Approximate values from a learned model for real and hypothetical materials (not calculations)

Q: What does ML-r2SCAN+rVV10 with HSE06 band edges give for Ni(001) in contact with PbF2(110)?
A: The electron injection barrier is 2.39 eV.

Q: What does ML-HSE06 with spin–orbit coupling give for the In0.5625Al0.4375As0.875Sb0.125/MgS0.5Se0.25Te0.25 heterojunction, strained to AlSb (001) (remark: this method failed a lab check)?
A: The barrier height for holes going from the first layer to the second layer is 1.19 eV.

Q: What does ML-r2SCAN+rVV10 give for a-Ge0.64Zr0.27Si0.09O2 (remark: a learned potential made the glass)?
A: The formation energy per atom is -2.32 eV atom⁻¹.

Task: estimate the ML-hybrid DFT (HSE06) result for Rb2KMg2F7 (I4/mmm).
Answer: high-frequency dielectric constant ε_∞ 2.01

Q: What does ML-r2SCAN+rVV10 give for a film of TiN(100) on HfSiO4(101) (remark: this method failed a lab check)?
A: The separation work is 1.30 J m⁻².

Task: estimate the ML-r2SCAN+rVV10 result for BaLa4In4Ge4Pd7 (Cm).
Answer: shear modulus 31.1 GPa

Q: What does ML-DFT (r2SCAN) give for the a-SiO2–RuW interface (remark: a learned potential made the glass)?
A: The W_sep (unrelaxed) is 1.20 J m⁻².

Q: What does ML-r2SCAN+rVV10 give for a film of cubic CdS(110) on V3Sb(110), lattice match 2 (remark: this method failed a lab check)?
A: The separation work is 3.29 J m⁻².